Properties predicted by machine learning for possibly hypothetical materials (not simulated directly)

- a-CH (atomic ratio C:H = 39:61, 1.605 g/cc): ML-r2SCAN+rVV10 (remark: a learned potential made the glass) elastic modulus 59 GPa
- amorphous silicon zirconium oxynitride (Si₀.₉₆Zr₀.₀₄O₁.₄₇₉N₀.₃₄₇): ML-r2SCAN+rVV10 (remark: a learned potential made the glass) elastic modulus 96 GPa
- amorphous Si15In58S27: ML-r2SCAN+rVV10 (remark: a learned potential made the glass) elastic modulus 42.5 GPa
- a-LaZrOx (La:Zr = 93:7): ML-r2SCAN+rVV10 (remark: a learned potential made the glass) elastic modulus 79 GPa